formula; space group; case; method; remark; result
LuScO3; R-3; interstitial H; ML-DD-RSH-CAM; further charges may be stable; (0/−) charge transition level above the VBM 5.16 eV
rhombohedral AgCeSTe; R-3m, #166; -; ML-r2SCAN+rVV10; -; conduction-band effective mass 8.2 m_0
cubic Xe(100)/rhombohedral Cs2O(0001) heterointerface; -; -; ML-r2SCAN+rVV10 with HSE06 band edges; -; valence-band edge of Xe above that of Cs2O -5.46 eV
trigonal aluminum phosphate (AlPO4); P3121, #152; S(P); ML-r2SCAN with HSE06 band edges; further charges may be stable; (+/0) charge transition level above the VBM 4.72 eV
rhombohedral FeNPTh; R-3m, #166; -; ML-DFT-HSE06; -; predicted energy band gap 0.86 eV
monoclinic Al4Co2Ni5Sb4(100) surface; C2/m, #12; -; ML-BEEF-vdW, on RPBE's structures; -; BEEF-vdW nitrogen adsorption energy E_ads 0.48 eV
monoclinic Ca3HgO12Ti4(010) surface; P21/m, #11; -; ML-DFT-r2SCAN; -; valence band maximum below the vacuum level 6.39 eV
Ca2N/single-layer BiOBr contact; -; -; ML-r2SCAN+rVV10; -; work of adhesion W_adh for rigid separation 1.56 J m-2
orthorhombic lithium hydrosulfide (LiSH); Ama2, #40; -; ML-r2SCAN+rVV10; -; average linear thermal expansivity at T = 300 K 27.1 ppm/°C
amorphous SiTaAlTiON (13.4 at.% Si, 10 at.% Ta, 10 at.% Al, 3.7 at.% Ti, 39.6 at.% O and 23.2 at.% N); -; -; an ML model of a learned potential; -; mass density ρm 4.55 g cm⁻³
triclinic AsBaF7; P-1, #2; O(F); ML-DFT-HSE06; further charges may be stable; (0/−) charge transition level above the VBM 2.73 eV
orthorhombic BiK2MoO8P; Ibca, #73; -; ML-r2SCAN+U, with HSE06's ε∞; -; static dielectric constant κ 14.1
amorphous Al-N-H (45 at.% N and 9 at.% H, balance Al, 2.849 g/cc); -; -; ML-r2SCAN+rVV10; a learned potential made the glass; energy of formation from the elements -1.43 eV/atom
cubic BGeMgSi2Ti8; Pm-3m, #221; neutral Vac(Ti), Ti-rich; ML-DFT-r2SCAN; -; formation energy E_f 1.25 eV
triclinic Cl4I4NaScZr2; P1, #1; -; ML-r2SCAN and r2SCAN+rVV10; -; high-frequency dielectric constant 5.68
BaHf6MgO17; P63/mmc; Ba on Mg's site; ML-r2SCAN with HSE06 band edges; further charges may be stable; (0/−) charge transition level above the VBM 3.54 eV
fergusonite NdNbO4(22-1)/pyrochlore La2Zr2O7(110) heterointerface; -; -; ML-r2SCAN+rVV10 with HSE06 band edges; 4f levels left out; valence-band edge of NdNbO4 above that of La2Zr2O7 -0.16 eV
cubic Be2BiO4; Fd-3m, #227; -; ML-r2SCAN+U; -; modulus of rigidity (G) 56 GPa
amorphous Sb-S-As-Ga (26 at.% S, 24 at.% As and 17 at.% Ga, balance Sb); -; -; ML-DFT-HSE06; a learned potential made the glass; predicted Eg excluding tail states 1.57 eV
trigonal Mo3O8SnZn; P3m1, #156; -; ML-DFT-HSE06; -; ΔEf -1.74 eV/atom
Bi2ZrO5; P-4; S on O's site; ML-DFT-HSE06; further charges may be stable; (+/0) charge transition level above the VBM 1.15 eV
MgNbZn3Ag; P-6m2; (0001) surface; ML-DFT-r2SCAN; -; vacuum work function 3.72 eV
interface of K0.5Na0.5Ta0.75Sb0.25O3 with PbTiO3 on a (001) KNbO3 substrate; -; -; an ML model of a dielectric-dependent hybrid + spin-orbit coupling; this method failed a lab check; conduction-band edge of PbTiO3 above that of K0.5Na0.5Ta0.75Sb0.25O3 -0.38 eV
Y2Th4SnSe12; C2/m; -; ML-DFT-r2SCAN; -; modulus of rigidity (G) 13.2 GPa
monoclinic strontium hydroxide bromide (Sr(OH)Br); C2/m, #12; -; ML-DFT-r2SCAN; -; r2SCAN electronic dielectric constant 2.83
monoclinic Bi5Co2Sr5; C2/m, #12; -; ML-r2SCAN+rVV10; -; ΔEf -0.63 eV/atom
monoclinic Hf3Li2Sc2Se8; C2/m, #12; -; ML-DFT-r2SCAN; -; predicted energy band gap 0.00 eV
cubic AlCu4Mg; F-43m, #216; -; ML-DFT-r2SCAN; -; predicted energy band gap 0.00 eV
cubic AuRuV6; Pm-3, #200; -; ML-DFT-r2SCAN; -; ΔEf -0.18 eV/atom
cubic Ba4Mo3Se7; Fm-3m, #225; Vac(Mo); ML-r2SCAN with HSE06 band edges; further charges may be stable; (0/−) charge transition level above the VBM 0.80 eV
Ge11In; I41/amd; -; ML-DFT-r2SCAN; -; predicted energy band gap 0.00 eV
Ca8Lu2BeC3; P4/mmm; (110) surface; ML-RPBE; -; oxygen adsorption energy calculated with the RPBE functional -2.77 eV